Machine-learning estimates, not calculations

* cubic LaRh₂(100)/orthorhombic perovskite YScO₃(100) interface: ML-predicted r2SCAN+rVV10 (remark: this method failed a lab check: work of separation) work of separation 1.7 J/m²
* cubic YH₂(111)/cubic Ba₃SnO(111) interface: ML-predicted r2SCAN+rVV10 work of separation 1.5 J/m²
* hexagonal Co(101̄0)/tetragonal BaMoO₄(112) interface: ML-predicted r2SCAN+rVV10 (remark: this method failed a lab check: work of separation) work of separation 0.9 J/m²
* cubic GeTe(100)/tetragonal SrS₂(112) interface: ML-predicted r2SCAN+rVV10 work of separation 0.6 J/m²
* cubic TiIr₃(100)/A15 Nb₃Au(100) interface: ML-predicted r2SCAN+rVV10 work of separation 5.3 J/m²
* t-HfO₂(001)/rhombohedral GeTe(112̄0) interface: ML-predicted r2SCAN+rVV10 work of separation 0.4 J/m²
* cubic TaIr₃(110)/monoclinic LaTaO₄(001) interface: ML-predicted r2SCAN+rVV10 (remark: this method failed a lab check: work of separation) work of separation 2.2 J/m²
* C2/m CuAl(11-2) on R-3m Ca2AsI(10-14): ML-predicted r2SCAN+rVV10 (remark: this method failed a lab check: work of separation) work of separation 1 J/m²